Estimates for ideal, clean interfaces

crystal  method  remark  result
Pm-3m YPt3(110) on R-3m KSmS2(10-14)  ML-predicted r²SCAN+rVV10  this method failed a lab check: work of separation  work of separation per unit area 1.8 J/m2
Cmcm TaB(010) covered by Pm-3m YZn(100)  ML-predicted r²SCAN+rVV10  -  work of separation per unit area 4 J/m2
Ca(111)–C-terminated W₂C(110) (ζ-Fe2N type) interface  ML-predicted r²SCAN+rVV10  this method has passed no lab check, and failed one on pairs that react  interface separation energy 2.7 J/m2
Pnma SrCO₃(100) covered by Fm-3m Yb(111)  ML-predicted r²SCAN+rVV10  this method failed a lab check: work of separation  work of separation per unit area 0.9 J/m2